Task: estimate the ML-r²SCAN result for Fe<sub>3</sub>Co<sub>4</sub>Pd (R-3m).
Answer: shear modulus 91 GPa